Estimates for ideal, clean interfaces

We ran ML-estimated r2SCAN+rVV10 on face-centered cubic Pb(111) deposited on cubic TiN(100) and found that its work of separation is 0.85 J/m².
We ran ML-estimated r2SCAN+rVV10 on tetragonal CsAgO(110) deposited on cubic TlBr(110) and found that its work of separation is 0.47 J/m².
We ran ML-estimated r2SCAN+rVV10 on rhombohedral Ga2O3(01-12) deposited on monoclinic HfS3(001) and found that its work of separation is 0.38 J/m².
We ran ML-estimated r2SCAN+rVV10 on trigonal Ti2O(10-10) deposited on cubic Ca3BiN(100) (remark: this method failed a lab check: work of separation) and found that its work of separation is 2.23 J/m².
When tetragonal YSi2(001) deposited on cubic InP(100) is calculated with ML-estimated r2SCAN+rVV10 (remark: this method failed a lab check: work of separation), the work of separation is 1.71 J/m².
When Fd-3m Ge(100) on Pnma CaZrO3(010) is calculated with ML-estimated r2SCAN+rVV10, the work of separation is 1.15 J/m².
When full-Heusler Co2FeAl(111) deposited on B2 NdCd(111) is calculated with ML-estimated r2SCAN+rVV10, the work of separation is 3.24 J/m².
When face-centered cubic Rh(100) deposited on tetragonal Zr3Si(110) is calculated with ML-estimated r2SCAN+rVV10, the work of separation is 5.76 J/m².
We ran ML-estimated r2SCAN+rVV10 on Pm-3m Ni3Si(110) on P213 PtAl(110) and found that its work of separation is 4.26 J/m².
We ran ML-estimated r2SCAN+rVV10 on Pm-3m Pd3Sn(100) on Fm-3m Rh(111) and found that its work of separation is 3.85 J/m².
When cubic SrMg(110) deposited on orthorhombic CaH2(001) is calculated with ML-estimated r2SCAN+rVV10 (remark: this method failed a lab check: work of separation), the work of separation is 1.03 J/m².
When orthorhombic TiGe2(001) deposited on face-centered cubic Pb(110) is calculated with ML-estimated r2SCAN+rVV10, the work of separation is 1.27 J/m².
We ran ML-estimated r2SCAN+rVV10 on oP10-CrB4(101) deposited on monoclinic ZrSe3(001) (remark: this method failed a lab check: work of separation) and found that its work of separation is 0.72 J/m².
When cubic LaPt2(111) deposited on β-Co(111) is calculated with ML-estimated r2SCAN+rVV10, the work of separation is 2.97 J/m².
When hexagonal Cr2AlC(10-10) deposited on cubic LiCl(100) is calculated with ML-estimated r2SCAN+rVV10 (remark: this method failed a lab check: work of separation), the work of separation is 0.24 J/m².
We ran ML-estimated r2SCAN+rVV10 on hexagonal TiSe(10-10) deposited on tetragonal MoO2(100) and found that its work of separation is 0.88 J/m².
When orthorhombic Sb2Se3(100) deposited on tetragonal InGaP2(100) [zincblende (110)] is calculated with ML-estimated r2SCAN+rVV10, the work of separation is 0.39 J/m².
We ran ML-estimated r2SCAN+rVV10 on cubic V3Si(110) deposited on cubic InP(110) (remark: this method failed a lab check: work of separation) and found that its work of separation is 3.41 J/m².
When Sn(100) on PbWO4(101) (scheelite structure) is calculated with ML-estimated r2SCAN+rVV10 (remark: this method failed a lab check: a work of adhesion's change between two substrates), the work of separation is 0.37 J/m².
We ran ML-estimated r2SCAN+rVV10 on tetragonal InBi(001) deposited on orthorhombic PtSi(100) and found that its work of separation is 1.46 J/m².
We ran ML-estimated r2SCAN+rVV10 on P4/mmm PdHg(101) on I4/mcm Co2B(101) and found that its work of separation is 2.81 J/m².
We ran ML-estimated r2SCAN+rVV10 on Bi(0001) on OsO2(101) (rutile structure) (remark: this method has passed no lab check, and failed one on pairs that react) and found that its work of separation is 0.92 J/m².
We ran ML-estimated r2SCAN+rVV10 on hexagonal Ta4AlC3(0001) deposited on B35 CoSn(10-10) and found that its work of separation is 4.28 J/m².
When orthorhombic inverse perovskite Sr3SiO(010) deposited on orthorhombic BiVO4(010) is calculated with ML-estimated r2SCAN+rVV10, the work of separation is 1.33 J/m².